Estimates, from a fitted model

Table. ML-estimated band gap [electron volts].
Pb₀.₆₇Sm₀.₂₁₃₄Nd₀.₀₀₆₆TiO₃ is 3.39
Ba₁.₉Ca₀.₁NiWO₆ is 3.20
SrGeS4Hg is 3.01
Cd₀.₉₂Zn₀.₀₈Te is 1.56
Li₂.₉₅Rb₀.₀₅N is 2.17
BaDy₁.₅Tb₀.₅MnO₅ is 2.87
Cu₂GeS₂.₇₅Se₀.₂₅ is 1.55
Li2InCoSi2O8 is 3.46
Re3S7Cl6.5Br0.5 is 1.48
Cr0.2W0.8HgCa2O6 is 2.90
Tm4Ga6Ag6Sn3S24 is 2.24
Cs₃Al₂Tc₃O₁₅ is 3.04
trigonal Se₀.₉₅S₀.₀₅ (P3₁21) is 1.87
AgIn₀.₉₇Ga₀.₀₃Te₂ is 1.00
CuIn₃Sb₂Se₂ is 0.48
Ag₁.₆Li₂.₄TeS is 1.84
Mg₀.₉₅Ca₀.₀₅O is 7.55
La₅AgS₈ is 2.51
K1.25Sb0.2Bi7.05Pb3.5Se15 is 0.48
AlCuS1.9O0.1 is 3.33
LiGa₀.₄In₀.₆Te₂ is 1.79
Si₀.₃₂Ge₀.₆₈ is 1.00
KGaS₂ is 3.65
rhombohedral NdGa₃N₄O₁₂ (R32) is 4.17